Surrogate-model predictions

Compound; Symmetry; System; Functional; Result
LaAlO3; R-3c; interstitial Zr diffusion, rhombohedral, charge +4; ML-estimated r2SCAN; migration enthalpy 2.95 eV
Ge; Fd-3m; Ta migration by the interstitial mechanism, diamond-cubic, charge +2; ML-predicted r2SCAN; migration barrier 1.71 eV
WS2; P63/mmc; Si migration by the interstitial mechanism, bulk 2H, charge 0; ML-predicted r2SCAN; rate-limiting migration barrier 1.11 eV
SiC; -; S_C-V_C pair [-2], 3C; ML-r2SCAN; migration enthalpy 4.33 eV
β-Si3N4; -; Zn on interstitial sites in charge state +2; ML-predicted r2SCAN; hopping barrier for long-range diffusion 0.04 eV
ZnO; -; O-site Br with an adjacent O vacancy [+3], wurtzite; ML-predicted HSE06; activation energy for migration 1.69 eV
CdTe; F-43m; mobile interstitial F with charge -1, zinc-blende; surrogate HSE06; migration barrier 0.9 eV
rutile TiO2; -; Co in interstitial configuration, q = +1; estimated r2SCAN; diffusion barrier 0.92 eV
GeO2; -; diffusing As interstitials, q = +1, rutile; ML-estimated r2SCAN; migration energy 0.88 eV
Al2O3; C2/m; palladium migration by the interstitial mechanism, θ-phase, charge +1; ML-estimated r2SCAN; activation energy for migration 0.36 eV
ZrO2; P21/c; mobile interstitial Au, q = +1, monoclinic; surrogate HSE06; energy barrier for diffusion (excluding formation) 2.23 eV
zinc-blende ZnS; -; Se_S-V_S pair in charge state +2; ML-predicted r2SCAN; migration barrier 1.75 eV
BAs; -; vacancy-assisted Ni on B sites (with V_B) in charge state +2, zinc-blende; surrogate r2SCAN; migration barrier 3.76 eV
C; Fd-3m; mobile interstitial Be, q = +2, diamond-cubic; ML-predicted HSE06; migration enthalpy 1.39 eV
TiSi2; Fddd; Zn on Si moving with a neighbouring V_Si, C54; ML-estimated r2SCAN; hopping barrier for long-range diffusion 1.01 eV